Estimates from a network trained on simulations for possibly hypothetical materials (not first-principles results):

| formula | space group | system | theory | remark | result |
|---|---|---|---|---|---|
| Fe(110) on Al-ended Ti2AlC(0001) (211 MAX structure) | - | - | ML-r2SCAN+rVV10 | this method failed a lab check | separation work 3.87 J m-2 |
| Hf25.8La6.5Ti2.1O65.6 glass | - | - | ML-r2SCAN+rVV10 | a learned potential made the glass | ρ 8.49 g/cm^3 |
| Ca3SrSe4 | Pmmm | - | ML-HSE06 | - | formation energy from the elements -2.22 eV per atom |
| In0.375Al0.0625Ga0.5625P/In0.75Al0.125Ga0.125As on InP(001) | - | - | ML-HSE06 + spin-orbit coupling | this method failed a lab check | CBO (second layer − the first layer) -0.55 eV |
| NiF2(100)/GeSe(001) heterojunction | - | - | ML-r2SCAN+rVV10 with HSE06 band edges | - | VBO (film − the substrate) -3.45 eV |
| Mo2Pt2GeSi | P4mm | - | ML-r2SCAN | - | predicted E_gap 0.00 eV |
| RaGeS3 | P21/c | - | ML-r2SCAN+rVV10 | - | formation energy from the elements -1.32 eV per atom |
| La23.3Hf12Al2.3O62.4 glass | - | - | ML-r2SCAN with HSE06's shift | a learned potential made the glass; this method failed a lab check | predicted optical gap E_opt from Tauc extrapolation 5.33 eV |
| KRb14Ag7S20 | Amm2 | at 300 K | ML-r2SCAN+rVV10 | - | lattice thermal conductivity κl in the absence of isotopic disorder 0.46 W m⁻¹ K⁻¹ |
| Ba2MgWO6 | Fm-3m | V_{O} (q = 0) defect, O-rich | ML-r2SCAN | - | energy of formation 6.31 eV |
| a-Ta0.8Si0.2O2.06N0.23 on a GaAs substrate | - | - | ML-r2SCAN with hybrid band edges | a learned potential made the glass; this method failed a lab check | conduction band offset (insulator minus the semiconductor) 1.12 eV |
| YGa3Te6 | P-31c | - | ML-r2SCAN+rVV10 | - | predicted E_gap 0.98 eV |
| amorphous Ga46Te32Se22 | - | - | ML-r2SCAN with HSE06's shift | a learned potential made the glass; this method failed a lab check | predicted optical gap E_opt from Tauc extrapolation 1.23 eV |
| C8H18N2O12Se2V2 | P-1 | - | ML-HSE06 | - | static dielectric constant κ 5.31 |
| 1L-h-BN contacted by NiSi2(111) | - | - | ML-r2SCAN+rVV10 | - | unrelaxed work of adhesion 0.28 J m-2 |
| Sc3AsO2 | P-3m1 | migration of the O vacancy, path: the easiest | ML-r2SCAN on a learned potential's paths | - | migration barrier 2.08 eV |